Machine-learning estimates, not calculations

SiC (space group F-43m), Cd migration by the vacancy mechanism, 3C, on Si's site, paired with a vacancy of Si, charge +2
functional: ML-estimated HSE
migration barrier: 5.38 eV

TiO2 (space group I41/amd), Mo migration by the interstitial mechanism, anatase, charge +2
functional: ML-estimated r²SCAN
migration barrier: 1.48 eV

GeO2 (space group P3121), Co migration by the interstitial mechanism, α-quartz, charge +1
functional: ML-estimated r²SCAN
migration barrier: 0.32 eV

Al2O3 (space group R-3c), Fe migration by the interstitial mechanism, corundum, charge 0
functional: ML-predicted r²SCAN
migration barrier: 2.15 eV